Estimates, from a fitted model

For each compound: ML-estimated volume per atom V₀ [Å³]; ML-estimated Young modulus [GPa]
RbTbSiO4 is 14.91 110
PbFe₀.₁₂Nb₀.₈₈O₃ (space group Cm, no. 8) is 13.85 109
Zn₃Sn₃Te₉BrO₄ is 29.1 35.1
Cs3.7NiS0.97O0.03N6 is 24.7 25.4
H₂C₈I₂O₃ is 15.65 15.3
BaSbBr₃ (space group Fm3̄m, no. 225) is 36.4 24.7
KFe₂SbO₆ is 13.63 116
HfAu₁.₅Ag₀.₅ is 18.15 139
Sr(OH)Br is 19.29 35.7
VZnC₂O₃F₅ is 12.71 50
HfCd3Se2Cl6 is 25.9 31.9
Na2B12P8I12O17 is 23.1 23.3
Ca₄SnO₆ is 13.33 165
B₂H₃STeC₆Br is 15.38 18.1
K₂MgO₄ is 15.06 61
CaCu3Pt4S12 is 18.32 83